Estimated by a model fitted to DFT

ML-estimated HSE06 hybrid DFT predicts that an Al-for-Hf substitution adjacent to interstitial C in zircon-type HfSiO₄ has an Eb (Al_Hf′ + Cᵢ•• ⇌ (Al_Hf–Cᵢ)•, isolated defects minus complex) of 2.63 eV.

ML-HSE06 hybrid DFT predicts that a Cl-for-O substitution adjacent to interstitial Na in α-Al₂O₃ in R3̄c, rhombohedral has an Eb (neutral defects, isolated defects minus complex) of 2.03 eV.

ML-predicted HSE06 hybrid DFT predicts that a C-for-O substitution adjacent to interstitial vanadium in α-quartz SiO₂ in P3₂21, trigonal has an Eb (C_O•• + vanadiumᵢ•• ⇌ (C_O–vanadiumᵢ)••••, isolated defects minus complex) of -1.59 eV.

estimated HSE06 hybrid DFT gives an Ag substitutional adjacent to a Te substitutional in Ge an Eb (Ag_Ge′′ + Te_Ge•• ⇌ (Ag_Ge–Te_Ge)×, isolated defects minus complex) of 1.6 eV.

estimated HSE06 hybrid DFT predicts that Al on Hf's site next to Ca on Hf's site in HfZrO4 in Pc (an ordered alloy) has an Eb (Fermi level at the host's own trapped hole's level, isolated defects minus complex) of 1.44 eV.

ML-predicted HSE06 hybrid DFT predicts that a Bi-for-Si substitution adjacent to a Si antisite on the C site in 4H-SiC has an Eb (neutral defects, isolated defects minus complex) of 0.38 eV.

ML-estimated HSE06 hybrid DFT gives interstitial Li adjacent to interstitial Na in ZnGaInO₄ in P2/m, monoclinic (ordered alloy structure) an Eb (Liᵢ• + Naᵢ• ⇌ (Liᵢ–Naᵢ)••, isolated defects minus complex) of -0.2 eV.

ML-predicted HSE06 hybrid DFT predicts that a N-for-O substitution adjacent to a P-for-Hf substitution in monoclinic HfO₂ has an Eb (N_O′ + P_Hf′′′ ⇌ (N_O–P_Hf)′′′′, isolated defects minus complex) of -0.5 eV.

estimated HSE06 hybrid DFT predicts that a Sr-for-Zn substitution adjacent to interstitial H in ZnSe has an Eb (Sr_Zn× + Hᵢ′ ⇌ (Sr_Zn–Hᵢ)′, isolated defects minus complex) of 0.22 eV.

surrogate HSE06 hybrid DFT predicts that a Ge-for-Ga substitution adjacent to a N-for-As substitution in GaAs has an Eb (Fermi level at the conduction band minimum, isolated defects minus complex) of 0.27 eV.

ML-HSE06 hybrid DFT predicts that a Re-for-Si substitution adjacent to interstitial Na in Si₂N₂O in Cmc2₁, orthorhombic has an Eb (neutral defects, isolated defects minus complex) of 2.65 eV.

ML-HSE06 hybrid DFT predicts that a Sn-for-Al substitution adjacent to an Y-for-Al substitution in AlN has an Eb (neutral defects, isolated defects minus complex) of 0.18 eV.

ML-estimated HSE06 hybrid DFT gives a Ca-for-La substitution adjacent to a Li-for-Al substitution in rhombohedral AlLaO₃ in R3̄c, rhombohedral an Eb (Ca_La′ + Li_Al• ⇌ (Ca_La–Li_Al)×, isolated defects minus complex) of 0.49 eV.

estimated HSE06 hybrid DFT predicts that a Se substitutional adjacent to interstitial Li in Si has an Eb (Se_Si× + Liᵢ• + e⁻ ⇌ (Se_Si–Liᵢ)×, isolated defects minus complex) of 0.54 eV.

ML-predicted HSE06 hybrid DFT gives a Zr-for-Ga substitution adjacent to interstitial F in β-Ga₂O₃ in C2/m, monoclinic an Eb (Zr_Ga• + Fᵢ× ⇌ (Zr_Ga–Fᵢ)•, isolated defects minus complex) of 0.45 eV.

ML-estimated HSE06 hybrid DFT gives a C-for-P substitution adjacent to a Ga-for-In substitution in InP an Eb (neutral defects, isolated defects minus complex) of -0.07 eV.